Values estimated by a neural network for materials that may not exist (not first-principles results):

[ML-DFT-HSE06] RbV6PdSe2Br17 in P2/c, monoclinic: high-frequency dielectric constant = 4.88
[ML-DFT-r2SCAN] LuSbO4 in P2/c, monoclinic: high-frequency dielectric constant = 4.06
[ML-DFT-r2SCAN] SrBe2As2 in P2/m, monoclinic: high-frequency dielectric constant = 8.9
[ML-HSE06, on the structure from r²SCAN] NaRa4B3N6 in Fm-3m, cubic: electronic contribution to the relative permittivity at the HSE06 level = 3.98